Surrogate-model predictions

| formula | functional | remark | interfacial work of separation [J m-2] |
|---|---|---|---|
| Fm-3m SrSe(100) on Pca21 HfO2(100) | ML-estimated r2SCAN+rVV10 | - | 0.8 |
| Fm-3m Th(100) on P-3m1 HfS2(0001) | ML-estimated r2SCAN+rVV10 | this method failed a lab check: work of separation | 1.7 |
| tetragonal Sr3Ti2O7(001) on top of antiperovskite K3OI(100) | ML-estimated r2SCAN+rVV10 | - | 0.9 |
| Cd(0001) on LiTaO3(10−10) (lithium niobate structure) | ML-estimated r2SCAN+rVV10 | this method failed a lab check: a work of adhesion's change between two substrates | 0.4 |